| formula | space group | case | functional | result |
|---|---|---|---|---|
| rhombohedral CuFe2(VO4)3 | No. 167 | - | ML-r²SCAN+U | hole effective mass mp* 4.1 m_e |
| monoclinic Be3Sr2CaTe6 | No. 12 | - | ML-r²SCAN+rVV10 | hole effective mass mp* 0.53 m_e |
| monoclinic Zr2(AsO4)2(SeO4) | No. 9 | - | ML-r2SCAN meta-GGA | hole effective mass mp* 7.0 m_e |
| triclinic Li11H17Cl2O3 | No. 2 | - | ML-r²SCAN+rVV10 | hole effective mass mp* 8.1 m_e |
| orthorhombic Rb4YNpSc2S8 | No. 71 | - | ML-r2SCAN meta-GGA | hole effective mass mp* 5.7 m_e |
| triclinic H31C21N5Cl2O11 | No. 2 | - | ML-r²SCAN+rVV10 | hole effective mass mp* 14.6 m_e |
| monoclinic BaMn2(SO4)4 | No. 12 | - | ML-r2SCAN meta-GGA | hole effective mass mp* 10.1 m_e |
| Ce(BH4)3 | Fm-3c | - | ML-r2SCAN meta-GGA | hole effective mass mp* 23.2 m_e |
| BaSr7Sn8O24 | P21/m | - | ML-r2SCAN meta-GGA | hole effective mass mp* 2.63 m_e |
| orthorhombic Cd4InSbTe4 | No. 44 | carriers: holes | ML-HSE06 with spin-orbit coupling where it matters, averaged at 300 K, over all directions | avg. mh* at the HSE06 level 0.39 m_e |
| triclinic C20H14F4I2N2O4 | No. 2 | - | ML-r²SCAN+rVV10 | hole effective mass mp* 7.6 m_e |
| Sr16V7MoO32 | P-1 | - | ML-r²SCAN+U | hole effective mass mp* 4.9 m_e |
| tetragonal K2MnTc3Pd3Br18Cl5 | No. 119 | - | ML-r²SCAN+U+rVV10 | hole effective mass mp* 3.8 m_e |
| rhombohedral RhBO3 | No. 167 | - | ML-r2SCAN meta-GGA | hole effective mass mp* 2.31 m_e |
| monoclinic Rb5LiF6 | No. 12 | - | ML-r2SCAN meta-GGA | hole effective mass mp* 7.7 m_e |
| Li2Mn6CuAgTe8 | P21 | - | ML-r2SCAN meta-GGA | hole effective mass mp* 1.27 m_e |
| orthorhombic AlInHg3Te4S2 | No. 21 | - | ML-r²SCAN+rVV10 | hole effective mass mp* 0.59 m_e |
| NaGaSb2 | P21/c | - | ML-r²SCAN+rVV10 | hole effective mass mp* 0.51 m_e |
| trigonal TbAlTeO6 | No. 149 | - | ML-r2SCAN meta-GGA | hole effective mass mp* 5.0 m_e |
| rhombohedral TeVO3 | No. 161 | - | ML-r²SCAN+U | hole effective mass mp* 5.4 m_e |
| orthorhombic Sm7VO4Se8 | No. 55 | - | ML-r2SCAN meta-GGA | hole effective mass mp* 15.8 m_e |
| C8H14INO | P21 | - | ML-r²SCAN+rVV10 | hole effective mass mp* 7.6 m_e |
| orthorhombic CdIBr | No. 46 | - | ML-r²SCAN+rVV10 | hole effective mass mp* 1.49 m_e |
| monoclinic Na5Co2O5 | No. 15 | - | ML-r²SCAN+U | hole effective mass mp* 13.5 m_e |